Neural-network predictions for materials that may not exist.

glassy Hf0.6Ti0.21Sr0.19O1.81 | ML-r2SCAN with HSE06's shift (remark: a learned potential made the glass; this method failed a lab check) | predicted Eg (Tauc) 4.50 eV
CaMn2O4 in P21/c | ML-r2SCAN+U | predicted energy band gap 1.93 eV
Zn(10-10) contact to ScNiBi(100) | ML-r2SCAN+rVV10 with HSE06 band edges (remark: this method failed a lab check) | electron Schottky barrier 0.25 eV
Mn3HfSe4 in P-43m, neutral V_Se, Se-rich | ML-r2SCAN meta-GGA | ΔEf 3.88 eV
Co(10-10)–MoSi2N4 monolayer interface | ML-r2SCAN+rVV10 with HSE06 band edges (remark: this method failed a lab check) | electron Schottky barrier 0.05 eV
NdYHf2Mn4Ir in F-43m | ML-r2SCAN meta-GGA | plasma energy 1.89 eV
Ca4In2Ni5Mo2O20 in C2/m | ML-r2SCAN+U | electron effective mass m* 3.0 m₀
Mn8Fe4CuSi6Ru5 in I4/mmm | ML-r2SCAN meta-GGA | ΔEf -0.34 eV atom⁻¹
C in P63/mmc, dilute Ir dopant | ML-r2SCAN+rVV10 | heat of solution ΔH_sol from the pure element 5.61 eV
glassy Nb2S43Sb55 | ML-r2SCAN with HSE06's shift (remark: a learned potential made the glass; this method failed a lab check) | predicted Eg (Tauc) 0.72 eV
amorphous Sn42Co41Zn17 oxide | ML-r2SCAN+rVV10 (remark: a learned potential made the glass) | formation energy E_f -1.73 eV atom⁻¹
VPd2O4 in I41/a | ML-r2SCAN meta-GGA (remark: without LO-TO splitting) | top zone-centre optical mode 727 cm⁻¹
TiCl4 in P2/c | ML-r2SCAN and r2SCAN+rVV10 | εs 4.74
Pb2ScI5 in P21/c | ML-HSE06 hybrid DFT | predicted energy band gap 2.28 eV
glassy Ga11Se39Si50 | ML-r2SCAN+D3 (remark: a learned potential made the glass) | energy of formation -0.27 eV atom⁻¹
RhTc2O6 in P42/mnm, neutral O vacancy, O-rich | ML-r2SCAN meta-GGA | ΔEf 3.93 eV
CsYO2 (0001) surface in R-3m | ML-r2SCAN+rVV10 | γ_surf 0.56 J m-2
Fe(110)–WSi2N4 monolayer interface | ML-r2SCAN+rVV10 with HSE06 band edges (remark: this method failed a lab check) | electron Schottky barrier 0.93 eV
interface between crystalline Nb3VN4 and Al2O3 | ML-r2SCAN meta-GGA (remark: a learned potential made the glass; this method failed a lab check) | effective work function 3.54 eV
KBeNpS3 (131) surface in Cmcm, from the bulk band edges | ML-r2SCAN meta-GGA | IP 3.94 eV
Zn3Cd on amorphous HfO2 | ML-r2SCAN meta-GGA (remark: a learned potential made the glass) | work of separation W_sep without relaxation 0.72 J m-2
K4Al3Ge3O12Br in P-43n | ML-r2SCAN meta-GGA | εs 5.57
Hf4TiPd in Cmmm | ML-DFT (PBEsol) | electron-phonon resistivity at 300 K 51 uOhm cm
C20H28Ti3N2O20 in P-1 | ML-r2SCAN+rVV10 | incompressibility 24.4 GPa